# Output of a DFT surrogate for possibly hypothetical materials (not simulated directly)

crystal & functional & rigid work of separation [J m-2] \\
\hline
monolayer ZrS3 on Nb(110) & ML-r2SCAN+rVV10 & 5.96 \\
VS2 contact to monolayer SnS2 & ML-r2SCAN+rVV10 & 0.24 \\
monolayer WSSe (Se side down) on Tl(10-10) & ML-r2SCAN+rVV10 & 0.37 \\
monolayer WSi2N4 on In(101) & ML-r2SCAN+rVV10 & 0.32 \\
monolayer PdSe2 on Cu(110) & ML-r2SCAN+rVV10 & 1.90 \\
Ni (100) contact to monolayer PdSe2 & ML-r2SCAN+rVV10 & 3.41 \\
TiTe2 contact to monolayer α-In2Se3 (tetrahedral In down) & ML-r2SCAN+rVV10 & 0.24 \\
Pd (100) contact to monolayer MoTe2 & ML-r2SCAN+rVV10 & 1.71 \\